AlTi4LaP4O21 (C2/m, #12)
functional: ML-r²SCAN
hole mass: 5.0 m_e

Zn2RbFr3Cl8 (P-3m1, #164)
functional: ML-r2SCAN+rVV10
hole mass: 6.0 m_e

AlInCu2SeS3 (P1, #1)
functional: ML-r²SCAN
hole mass: 1.14 m_e

OsTlLiCl6 (Pbcn, #60)
functional: ML-r2SCAN+rVV10
hole mass: 4.6 m_e

CoCsAsH (P3m1, #156)
functional: ML-r2SCAN+rVV10
hole mass: 1.78 m_e

Mg3Rb2Te4 (Ibam, #72)
functional: ML-r2SCAN+rVV10
hole mass: 1.19 m_e

K5CsF6 (Cmcm)
functional: ML-r²SCAN
hole mass: 6.1 m_e

Ag4Ti5Ca5Li6S20 (C2/c, #15)
functional: ML-r²SCAN
hole mass: 1.07 m_e

Sn2MgCaS4 (R3m, #160)
functional: ML-r2SCAN+rVV10
hole mass: 0.43 m_e

In3YBr6 (P21/c, #14)
functional: ML-r2SCAN+rVV10
hole mass: 1.62 m_e

TaO2Cl (Cmcm, #63)
functional: ML-r2SCAN+rVV10
hole mass: 1.82 m_e

HfBaSeS2 (Cm, #8)
functional: ML-r2SCAN+rVV10
hole mass: 0.76 m_e

wurtz-kesterite SnZnCu2S4
functional: ML-r2SCAN+rVV10
hole mass: 1.05 m_e

ErYAl2O6 (P1)
functional: ML-r²SCAN
hole mass: 2.79 m_e

CeCs2O3 (Cmc21, #36)
functional: ML-r2SCAN, averaged at 300 K, over all directions
mean hole mass: 4.7 mₑ

RhLi2Na3F9 (P4/nmm, #129)
functional: ML-r²SCAN
hole mass: 11.5 m_e

Ir2ZrHfSi2 (Pm, #6)
functional: ML-r²SCAN
hole mass: 0.98 m_e

TaNbTl2W4Se12 (P-62m)
functional: ML-r2SCAN+rVV10
hole mass: 0.97 m_e

Ba2HfReN5 (I4/mmm)
functional: ML-r²SCAN
hole mass: 1.26 m_e

InCd2AlTeSe3 (C2, #5)
functional: ML-r²SCAN
hole mass: 0.75 m_e

C7H4Ag3O5Nb (P21/c, #14)
functional: ML-r2SCAN+rVV10
hole mass: 2.78 m_e

KNa(OH)2 (I4/mcm)
functional: ML-r²SCAN
hole mass: 4.4 m_e

OsNb(PO4)2 (C2/m)
functional: ML-r2SCAN+U
hole mass: 6.9 m_e

NpAcK2O6 (Fm-3m, #225)
functional: ML-r²SCAN
hole mass: 2.11 m_e